# Machine-learning estimates

## Cs3B6H12S4Cl (space group P6_3mc), at 300 K
ML-DFT (r2SCAN) results
κL (isotopically pure): 0.6 W/(m·K)

## Co3MnSe4 (space group I-42m), at 300 K
ML-r²SCAN+rVV10 results
κL (isotopically pure): 10 W/(m·K)